ML-r²SCAN+rVV10 with HSE06 band edges predicts that Cmcm Nb2B3(010) on I-42d ZnSiAs2(110) (remark: this method failed a lab check) has an electron barrier of 1.17 eV.
ML-r²SCAN predicts that Al4Ga3Cu2GePt6 in P21 (remark: without LO-TO splitting) has a highest zone-center phonon frequency of 332 cm-1.